Surrogate-model predictions for real and hypothetical materials (not simulated directly):

ML-DFT-HSE06 predicts that GeB (space group P63/mmc) has a predicted bandgap of 0.0 eV. ML-DFT-HSE06 predicts that WPa₂ZrS₅ (space group No. 36) has a predicted bandgap of 0.0 eV. ML-DFT-HSE06 predicts that SrCuAs₂O₇ (space group No. 2) has a predicted bandgap of 4.2 eV. ML-DFT-HSE06 gives Ge₁₆H₁₃BF₂O₃ (space group No. 2) a predicted bandgap of 1.8 eV. ML-DFT-HSE06 predicts that MgAl₂TeSe₃ (space group No. 8) has a predicted bandgap of 2.3 eV. ML-DFT-HSE06 predicts that Li₁₀N₃At (space group No. 187) has a predicted bandgap of 2.5 eV. ML-DFT-HSE06 gives Cs₃LaAc₂O₆ (space group No. 12) a predicted bandgap of 3.8 eV. ML-DFT-HSE06 gives LiHoS₂ (space group No. 166) (remark: 4f levels left out) a predicted bandgap of 2.9 eV. ML-DFT-HSE06 gives Cs₂PtBr₄ (space group No. 139) a predicted bandgap of 3.1 eV. ML-DFT-HSE06 predicts that Sr2DyGaSe5 (space group Cmc21) (remark: 4f levels left out) has a predicted bandgap of 2.0 eV. ML-DFT-HSE06 predicts that Cu₄ZrSe₄ (space group No. 121) has a predicted bandgap of 2.3 eV. ML-DFT-HSE06 gives ScMgPdIn (space group No. 216) a predicted bandgap of 0.0 eV.